Estimates from a network trained on simulations for possibly hypothetical materials (not simulated directly).

Q: What does ML-r2SCANh give for orthorhombic Al<sub>2</sub>(PO<sub>4</sub>)(OH) (Pnnm, orthorhombic)?
A: The electronic permittivity is 2.59.

Q: What does ML-HSE give for HfSnS4 (C2/m)?
A: The electronic permittivity is 6.87.

Task: estimate the ML-PBEsol+U result for triclinic AuAlWO<sub>6</sub> (P1, triclinic).
Answer: electronic permittivity 5.73

Q: What does ML-HSE give for Y2ScTl3I12Cl6 (C2/m)?
A: The electronic permittivity is 4.14.